Machine-learning estimates, not calculations

Q: What does ML-predicted r2SCAN+rVV10 give for SrPd2(100)/ytterbium(110)?
A: The work of interfacial separation is 2.48 J m-2.

Task: estimate the ML-predicted r2SCAN+rVV10 result for tantalum nitride (11-20) [P-6m2]/PdHg(101).
Answer: work of interfacial separation 2.63 J m-2

Q: What does ML-predicted r2SCAN+rVV10 give for P-3m1 Sb2Te(0001) on Pm-3m CuAu3(111)?
A: The work of interfacial separation is 1.09 J m-2.

Task: estimate the ML-predicted r2SCAN+rVV10 result for platinum tetrafluoride (110)/Ag2BaGeS4(100).
Answer: work of interfacial separation 1.11 J m-2

Q: What does ML-predicted r2SCAN+rVV10 give for niobium(100)/potassium auride oxide (100) (remark: this method failed a lab check: work of separation)?
A: The work of interfacial separation is 1.09 J m-2.

Q: What does ML-predicted r2SCAN+rVV10 give for tantalum hemicarbide (0001)/rhombohedral alumina(0001) (remark: this method failed a lab check: work of separation)?
A: The work of interfacial separation is 1.55 J m-2.

Task: estimate the ML-predicted r2SCAN+rVV10 result for MnIr(110)/zinc metavanadate (001) (remark: this method failed a lab check: work of separation).
Answer: work of interfacial separation 1.73 J m-2

Task: estimate the ML-predicted r2SCAN+rVV10 result for sodium(110) in contact with magnesium gallate (001) (remark: this method failed a lab check: a work of adhesion's change between two substrates).
Answer: work of separation (WoS) 0.61 J m-2

Task: estimate the ML-predicted r2SCAN+rVV10 result for Nb3Al2C(100)/gadolinium titanate (100) (remark: this method failed a lab check: work of separation).
Answer: work of interfacial separation 2.15 J m-2

Task: estimate the ML-predicted r2SCAN+rVV10 result for niobium diboride (11-20)/monoclinic molybdenum dioxide (010).
Answer: work of interfacial separation 2.32 J m-2

Task: estimate the ML-predicted r2SCAN+rVV10 result for Pm-3n V3Si(100) on Fm-3m Rb2S(110) (remark: this method failed a lab check: work of separation).
Answer: work of interfacial separation 1 J m-2

Q: What does ML-predicted r2SCAN+rVV10 give for Zr2Se(010)/β-W(111)?
A: The work of interfacial separation is 4.25 J m-2.

Task: estimate the ML-predicted r2SCAN+rVV10 result for erbium antimonide (100)/nickel(100).
Answer: work of interfacial separation 2.62 J m-2

Q: What does ML-predicted r2SCAN+rVV10 give for Fm-3m VH2(111) on Pnma BaCl2(001) (remark: this method failed a lab check: work of separation)?
A: The work of interfacial separation is 0.35 J m-2.

Q: What does ML-predicted r2SCAN+rVV10 give for molybdenum disilicide (110)/hafnium dodecaboride (111)?
A: The work of interfacial separation is 4.3 J m-2.

Q: What does ML-predicted r2SCAN+rVV10 give for dysprosium oxide (110)/thulium oxide (110)?
A: The work of interfacial separation is 2.94 J m-2.